These calculated values have been blurred a little, so none is exact.

For reference, the approximate HSE06 with spin–orbit coupling conduction band offset E$_{c}$(AlAs) − E$_{c}$(In$_{0.4375}$Al$_{0.5625}$P) for In0.4375Al0.5625P/AlAs on AlAs(001) is 0.14 eV.
Result for a Fm$\bar{3}$m VN (100)/Pnma LaLuO$_{3}$ (100) Schottky contact (remark: this method failed a lab check: a barrier's change between two metals on one substrate), approximate r2SCAN+rVV10 with HSE06 band edges level, Schottky barrier Φ$_{p}$: 3.66 eV.
According to approximate r2SCAN+rVV10 with HSE06 band edges, the Schottky barrier Φ$_{n}$ for Im-3m V(111) on P-6m2 InSe(0001) (remark: this method failed a lab check: a barrier's change between two metals on one substrate) equals 0.87 eV.
Modelling Al on Ge's site next to Al on Ge's site in rutile GeO2 (P42/mnm) with approximate HSE06 hybrid DFT, one finds that the binding energy for Al$_\text{Ge}^{-}$ + Al$_\text{Ge}^{-}$ ⇌ (Al$_\text{Ge}$-Al$_\text{Ge}$)$^{2-}$ (positive means attraction) is -0.3 eV.
